Q: What does ML-HSE06 give for B16H40CuN14 (I4/m)?
A: The estimated band gap is 3.18 eV.

Task: estimate the ML-HSE06 result for O19 P3 Te2 W1 Y3 (P21/m).
Answer: estimated band gap 4.40 eV

Task: estimate the ML-HSE06 result for C2H8Cl5Ag2N (P21/c).
Answer: estimated band gap 3.89 eV

Task: estimate the ML-HSE06 result for N2 Zr3 (I-43d).
Answer: estimated band gap 0.00 eV